Machine-learning estimates for known or invented materials (not calculations)

ML-r2SCAN gives the La3In/BP(110) interface an interface energy per unit area of -0.77 J/m2.

ML-r2SCAN gives the Rh2Sn/diamond(111) interface an interface energy per unit area of 3.74 J/m2.

ML-r2SCAN gives the AuPb2/InAs(110) interface an interface energy per unit area of 0.53 J/m2.

ML-r2SCAN gives the ScSi/O-terminated diamond(100) interface an interface energy per unit area of -5.05 J/m2.

ML-r2SCAN predicts that the Nb4N5/BeTe(001) interface has an interface energy per unit area of 0.98 J/m2.

ML-r2SCAN gives the PdSn3/c-BN(001) interface an interface energy per unit area of 4.64 J/m2.

ML-r2SCAN gives the PtGe2/GaAs(100) interface an interface energy per unit area of 0.78 J/m2.

ML-r2SCAN predicts that the HfPd3/Si(100) interface has an interface energy per unit area of 0.88 J/m2.